Rough figures, taken from calculations and perturbed at random

Q: What does approximate HSE06 give for F on the O site next to Sc replacing a Hf atom in HfZrO4 in Pc (an ordered alloy)?
A: The 0/-1 charge-state transition energy above the VBM is 5.63 eV.